{"compound": "Os₁₄SnTiO₃₂", "space_group": "P1̄", "method": "ML-r²SCAN", "vibrational free energy (50 K) [meV/atom]": 73.0}
{"compound": "FeAsO₂F₂", "space_group": "C2/c", "method": "ML-r²SCAN", "mean field temperature [K]": 415}
{"compound": "CaNi2P2", "space_group": "I4/mmm", "method": "ML-r²SCAN", "universal anisotropy index": 0.240}
{"compound": "Ru₂Y₂Si₂C", "space_group": "C2/m", "method": "ML-r²SCAN", "hydrostatic bulk modulus [GPa]": 137}
{"compound": "Ba₂GeCr₄S₁₀", "space_group": "P4₂/mbc", "method": "ML-r2SCAN and r2SCAN+rVV10", "highest polar longitudinal frequency [cm-1]": 428}
{"compound": "roterbärite (PdCuBiSe₃)", "system": "Mg substituting for Cu, Δμ at the growth limit of lowest defect ΔHf", "method": "ML-r2SCAN with HSE06 band edges", "remark": "further charges may be stable", "formation energy with Fermi level at valence band top (charge +1) [eV]": -0.05}
{"compound": "SnSiSO6", "space_group": "P42nm", "method": "ML-r²SCAN", "vibrational free energy (100 K) [meV/atom]": 89.1}
{"compound": "Mg2Ir3Pb", "space_group": "P-3m1", "method": "ML-r²SCAN", "formation energy with spin-orbit coupling [eV/atom]": -0.13}
{"compound": "junction between In₀.₄₃₇₅Ga₀.₅₆₂₅As₀.₃₁₂₅P₀.₆₈₇₅ and AlGaAs (Al fraction 0.25), (001) orientation, at the in-plane lattice constant of In₀.₄₃₇₅Ga₀.₅₆₂₅P", "method": "ML-HSE06+SOC", "estimated first layer's gap [eV]": 1.60}
{"compound": "Na2ZrF6", "space_group": "P321", "method": "ML-r²SCAN", "largest harvesting figure [GPa]": 0.48}
{"compound": "MgMn₂Sc₂P₄O₁₆", "space_group": "Pm", "method": "ML-r2SCAN+U shifted to the HSE06 gap", "refractive index at 589 nm (along c)": 1.71}
{"compound": "amorphous Sb26Ge28Si17Te29", "method": "ML-r2SCAN+rVV10", "remark": "a learned potential made the glass", "mean coordination": 3.2}
{"compound": "Y3Ag7Sb4Se14", "space_group": "C2", "method": "ML-r²SCAN", "vibrational free energy (50 K) [meV/atom]": 18.1}
{"compound": "Li₃CdSi₃Au₂", "space_group": "Imm2", "method": "ML-r²SCAN", "remark": "probably metallic, and in good metals electrons carry most of the heat", "minimum lattice thermal conductivity [W/(m K)]": 0.779}
{"compound": "SnZn₂Pd₄V", "space_group": "P4/mmm", "method": "ML-r²SCAN", "resistivity times mean free path along best axis [×10⁻¹⁶ Ω m²]": 18.4}
{"compound": "PrAcO3", "space_group": "Pnma", "system": "at 300 K", "method": "ML-r2SCAN+U", "frequency below which heat is carried (50%) [cm-1]": 46.6}